Predictions of a model fitted to DFT for materials that may not exist (not first-principles results)

formula, symmetry, functional, ε_s
orthorhombic Cd2SiO4, "Pnma, orthorhombic", ML-HSE06, 8.3